crystalline TaZrN₂ on top of a-HfO₂, interfacial oxygen 7 nm⁻² by ML-r²SCAN (remark: a learned potential made the glass) => work per unit area to separate the interface without relaxation 4.5 J/m^2
orthorhombic HfSnS₃ (Pnma), Al-for-Hf substitution (AlHf), in the growth limit that most favours this defect by ML-r²SCAN+rVV10 with HSE06 band edges (remark: further charges may be stable) => formation energy for EF in the middle of the band gap 0.5 eV